Rough figures, taken from calculations and perturbed at random.

With the approximate r2SCAN+rVV10 functional, the work of separation for the wurtzite-structured ZnO(11−20)/Ir(111) interface (remark: this method failed a lab check: a work of adhesion's change between two substrates) works out to about 1.61 J/m².
The approximate r2SCAN+rVV10 result for the work of separation of a film of orthorhombic TiSi(110) on orthorhombic Ag2BaSnSe4(001) (remark: this method failed a lab check: work of separation) is 1.78 J/m².
The approximate r2SCAN+rVV10 data give the work of separation for the Mo-terminated tungsten carbide-structured MoC(0001)/Pb(001) interface as about 2.72 J/m².
Entry for Cmcm TiSi2(010) on P42/nmc HfO2(001) (remark: this method failed a lab check: work of separation): approximate r2SCAN+rVV10 work of separation = about 2.28 J/m².
For reference, the approximate r2SCAN+rVV10 work of separation for P-4m2 Ga2AsP(100) [zincblende (110)] on F-43m InSb(110) is 0.43 J/m².
The value we adopt for the approximate r2SCAN+rVV10 work of separation of a film of cubic Fe(110) on cubic CoSi2(111) is about 3.66 J/m².
The short answer is that the approximate r2SCAN+rVV10 work of separation for a film of cubic ZnAl2O4(110) on orthorhombic Bi2MoO6(100) is about 1.63 J/m².
Question: For a film of orthorhombic Sr2Ge(001) on orthorhombic RuAl2(101), what is the work of separation in approximate r2SCAN+rVV10? Answer: about 1.96 J/m².
Within approximate r2SCAN+rVV10, the work of separation for a film of cubic ErSb(100) on cubic HfO2(111) (remark: this method failed a lab check: work of separation) comes to about 1.21 J/m².
Approximate r2SCAN+rVV10 work of separation for a film of cubic InP(111)B on rhombohedral Al2O3(0001): about 1.66 J/m².
The approximate r2SCAN+rVV10 work of separation for In(101) on TaN(10−10) (tungsten carbide structure) is 1.27 J/m².
